Values estimated by a neural network for known or invented materials (not calculations):

La3MoO6 (space group P21/m); ML-DFT-r2SCAN; predicted band gap Eg: 1.22 eV
La2OBr2 (space group C2/m); ML-vdW-DF3-opt2; predicted band gap Eg: 0.00 eV
In₂MgSr₄ (space group No. 166); ML-DFT-r2SCAN; predicted band gap Eg: 0.00 eV
RuRbH₂Cl₈ (space group No. 2); ML-r2SCAN+rVV10; predicted band gap Eg: 0.95 eV
Sr4PbO5 (space group I4); ML-r2SCAN+D4; predicted band gap Eg: 3.18 eV
Ag4TeF (space group P21/m); ML-DFT-r2SCAN; predicted band gap Eg: 0.00 eV
Ga₄Mn₂Hf (space group No. 139); ML-DFT-r2SCAN; predicted band gap Eg: 0.00 eV
AgSr₂F₇ (space group No. 2); ML-r2SCAN+rVV10; predicted band gap Eg: 1.09 eV
Cr₂MgSe₂O₆ (space group No. 166); ML-DFT-r2SCAN; predicted band gap Eg: 2.23 eV
Bi₈TlBa₄ (space group No. 25); ML-r2SCAN+rVV10; predicted band gap Eg: 0.00 eV
ZrSi₅Sn₂MoIr₄ (space group No. 35); ML-DFT-r2SCAN; predicted band gap Eg: 0.00 eV
ScNbON2 (space group Pmc21); ML-DFT-r2SCAN; predicted band gap Eg: 1.85 eV